Surrogate-model predictions

Compound, Functional, Remark, Work of separation [J/m²]
F-43m BeS(111)B on Fm-3m Cs2PtCl6(111), ML-estimated r2SCAN+rVV10, -, 0.39
orthorhombic ZrTe₅(010)/hexagonal NbSi₂(10-10), ML-estimated r2SCAN+rVV10, -, 1.23
hexagonal NbN(10-11)/cubic ZnSe(110), ML-estimated r2SCAN+rVV10, this method failed a lab check: work of separation, 2.12
P63mc CuI(0001)B on R-3m Bi2Se3(0001), ML-estimated r2SCAN+rVV10, -, 0.22